Properties predicted by machine learning for real and hypothetical materials:

Na2ZnSbH [Cmc21] | ML-hybrid DFT (HSE06) | high-frequency dielectric constant ε$_∞$ 6.93
triclinic KMg$_2$V$_3$O$_{10}$ [No. 2] | ML-DFT (r2SCAN) | ΔE$_f$ -2.71 eV/atom
(100) orthorhombic SnTeO$_4$F$_2$ surface [No. 60], from the bulk band edges | ML-hybrid DFT (HSE06) | ionization potential 10.59 eV
Na(110) on Li3PO4(110) (lithiophosphate structure) | ML-r2SCAN+rVV10 (remark: this method failed a lab check) | interface separation energy 0.25 J/m^2
amorphous SiO2/HfO2 with an oxide layer of 75% Th and 25% Yb | ML-DFT (r2SCAN) (remark: a learned potential made the glass; this method failed a lab check; the HfO2 is largely crystalline) | change in threshold voltage -0.346 V
Ca2Pr2GaAsIr2 [P4/nmm] | ML-DFT (r2SCAN) | plasma frequency 2.72 eV
YAlHfO5 [Pbam] | ML-DFT (r2SCAN) | ΔE$_f$ -3.66 eV/atom
tetragonal CaNi$_2$As$_2$ [No. 139] | ML-DFT (r2SCAN) | room-temperature resistivity 25.0 uOhm cm
cubic AlSb (110) covered by orthorhombic Sr$_2$PdO$_3$ (001) | ML-r2SCAN+rVV10 with HSE06 band edges | barrier height for holes going from Sr$_2$PdO$_3$ to AlSb -1.17 eV
tetragonal Ba$_2$Ca$_3$Zn$_{15}$Cu$_4$Ag$_6$ [No. 99] | ML-DFT (r2SCAN) | room-temperature resistivity 24.5 uOhm cm
tetragonal Ni$_9$Al$_2$Rh [No. 123] | ML-hybrid DFT (HSE06) | estimated VBM–CBM gap 0.00 eV
(100) orthorhombic Cu$_5$Ga$_4$Te$_5$ surface [No. 44] | ML-DFT (r2SCAN) | vacuum work function 4.67 eV
Ni$_2$Si–AlN (10$\bar{1}$0) interface | ML-DFT (r2SCAN) | γ$_{int}$ 2.38 J/m^2
cubic B$_3$Ir$_3$Se$_{11}$ [No. 201], paired Ir-on-B and B-on-Ir antisites, charge: 0 | ML-DFT (r2SCAN) | total energy change on exchanging the positions of two nearby atoms 2.69 eV
MgCdSn2As4 [I-4] | ML-r2SCAN+rVV10 (remark: without LO-TO splitting) | highest Γ-point phonon frequency 292 cm-1
1L-BiOCl in contact with NbS$_2$ | ML-r2SCAN+rVV10 | unrelaxed interfacial cleavage energy 0.22 J/m^2